La3IrO7 (Pm) | ML-r2SCAN shifted to the HSE06 gap | optical anisotropy Δn (589 nm) 0.45
monoclinic C6H5BiF2O2 (P21/c) | ML-r2SCAN+rVV10 shifted to the HSE06 gap | optical anisotropy Δn (589 nm) 0.199